Machine-learning estimates, not calculations

Compound, Space group, System, Functional, Remark, Result
4H-SiC, -, palladium incorporated on the silicon sublattice neighboring a native carbon interstitial, surrogate HSE, -, binding energy E_b (energy released on pairing) for Pd_Si′ + C_i^{×} -> (Pd_Si-C_i)′ 1.94 eV
monoclinic ZrO2, P21/c, iron incorporated on the zirconium sublattice neighboring a copper interstitial defect, ML-HSE, -, binding energy E_b (energy released on pairing) for Fe_Zr′ + Cu_i^{•} -> (Fe_Zr-Cu_i)^{×} 0.84 eV
alpha-quartz SiO2, P3221, carbon interstitial defect neighboring a potassium interstitial defect, ML-estimated HSE, shallow levels aren't counted, charge-state transition level (2+/+) referenced to the VBM 2.3 eV
HfO2, Pca21, interstitial Cu next to interstitial Cu, ML-predicted HSE, shallow levels aren't counted, charge-state transition level (0/2-) referenced to the VBM 5.07 eV
β-Ga2O3, C2/m, Re on Ga's site next to interstitial Li, ML-predicted HSE, shallow levels aren't counted, charge-state transition level (4+/3+) referenced to the VBM 1.18 eV
alpha-Al2O3, R-3c, beryllium incorporated on the aluminum sublattice neighboring tin incorporated on the aluminum sublattice, surrogate HSE, -, binding energy E_b (energy released on pairing) for Be_Al^{×} + Sn_Al^{•} -> (Be_Al-Sn_Al)^{•} 0.29 eV